Estimates from a network trained on simulations for possibly hypothetical materials

With ML-DFT (r2SCAN), we obtain for ScIn3 on GaN(10-10) an interfacial energy σ of 0.30 J m⁻².